{"compound": "MnCrFeO6", "space_group": "Cmc21", "system": "T/K = 300", "method": "ML-r2SCAN+U", "heat-capacity-weighted anharmonic linewidth (% of frequency)": 1.4}